# Properties predicted by machine learning for known or invented materials (not first-principles results)

We ran ML-r²SCAN+U on a neutral Co vacancy in CoTiF6 (R-3) (Co-rich) and found that its E_f is 5.75 eV.